Please note that all values here are machine-learned estimates of the indicated method's results, not actual calculations or measurements. Some random noise has been added.

For the total binding energy (fully separated minus clustered, neutral charge states throughout) of a vacancy decorated with one Mg and two P on adjacent substitutional sites in Ge, ML-HSE06 yields 4.8 eV.
The ML-HSE06 value of the binding energy (separated minus paired, all defects neutral) for the 1NN complex of substitutional Br on the Si site with O at a site normally held by Si in silicon is 2.7 eV.
For the complex formed when an interstitial N atom joins a vacancy with four In on neighbouring lattice sites in germanium (remark: all defects neutral), ML-HSE06 gives the stepwise interstitial binding energy as 3.4 eV.
The value we adopt for the ML-HSE06 binding energy (drop in energy from two distant neutral defects to one neutral pair) of Sb occupying one O site in the first coordination shell of a single Mg vacancy in MgO is 3.55 eV.
The table lists the ML-r2SCAN+rVV10 relaxed work of separation for the RuAl(110)/Mo2C(111) (ζ-Fe2N structure) junction incorporating a sheet density of 1.2e15 O atoms per cm² (remark: this method has passed no lab check, and failed one on pairs that react) as 2.27 J/m2.
Method: ML-HSE06; property: binding energy (energy released when two neutral defects form a neutral pair); structure: Ca substituting for Ge immediately neighbouring one Br atom in place of a host Ge atom in SiGe, ordered as zinc blende (the real alloy is random); value: 2.0 eV.
ML-HSE06 puts the pairing energy (isolated neutral defects minus neutral pair, positive if bound) for the 1NN complex of one O atom in an interstitial position with a single O atom replacing Ge in SiGe, ordered as zinc blende (the real alloy is random) at 2.5 eV.
If you need the interface segregation energy (referenced to the dopant inside the semiconductor, negative if the best interface site attracts it) for interstitial Ag sitting between the TiOs film and the Si(111) surface (remark: an idealized interface), ML-r2SCAN gives -2.4 eV.
At the ML-HSE06 level, the pairing energy (isolated neutral defects minus neutral pair, positive if bound) for bixbyite Y2O3 with the P-on-O substitution sitting right next to an extra Ag atom between lattice sites is 4.09 eV.
In the case of Zr on the Y sublattice with the W_i defect as its nearest neighbour in Y2O3, the defect-pair binding energy (all species neutral, positive for attraction) from ML-HSE06 is 0.3 eV.
Property: relaxed work of separation (impurity left on the energetically preferred surface); system: In(101)/MoC(10-11) (tungsten carbide structure) with O at 2/3 monolayer coverage between film and substrate (remark: not checked against measurements); ML-r2SCAN value: 1.0 J/m².
This section concerns an interstitial Mn atom at the boundary between Si(001) and a film of Ni3Ge (remark: an idealized interface), whose segregation energy (dopant energy at the best interface site minus that inside the semiconductor) in ML-r2SCAN is -2.2 eV.
